Neither calculated nor measured, every value below is a machine-learned model's estimate of what the named method would find. Some random noise has been added.

Surrogate r2SCAN | a single Cr interstitial at the interface of Eu (bcc) on Si(001) (remark: an idealized interface) | minimum segregation energy (interface minus semiconductor interior, at the most favourable site) | -2.7 eV
The table lists the surrogate r2SCAN segregation energy (energy change on moving the dopant from inside the semiconductor to its most stable interface site) for a single Mg atom replacing Ge at the PtAl2/Ge(001) interface (remark: an idealized interface) as -2.0 eV.
We consider the S_Si substitutional defect at the interface of Ni3Si (Cu3Au type) on SiGe(001) (remark: an idealized interface), for which the surrogate r2SCAN segregation energy (energy change on moving the dopant from inside the semiconductor to its most stable interface site) is about -1.8 eV.
We report the surrogate r2SCAN dopant segregation energy (best interface site relative to the semiconductor interior, negative if the interface is preferred) for an interface between amorphous Sc0.8Y0.2O1.5 and Si(001) containing the Nb_i defect (remark: an idealized interface; a learned potential made the glass) as about 0.10 eV.
Going by surrogate r2SCAN, the solute segregation energy (energy with the dopant at its preferred interface site less that with it in the semiconductor) for F at an interstitial site at the interface that Ge(110) forms with Nb3Ge (remark: an idealized interface) should be about -0.4 eV.
If you need the bulk-to-interface segregation energy for a single Pd interstitial at the buried interface of Ta (bcc)-covered SiGe(110) (remark: an idealized interface), surrogate r2SCAN gives -1.4 eV.
The surrogate r2SCAN prediction for the dopant segregation energy of Zn substituting for Si at the interface of Ga (α-gallium) on Si(110) (remark: an idealized interface) is -0.8 eV.
The value we adopt for the surrogate r2SCAN segregation energy (negative when the best interface site is more stable than a site inside the semiconductor) of Ga substituting for Ge at the buried interface of C49-TiSi2-covered Ge(001) (remark: an idealized interface) is -0.9 eV.
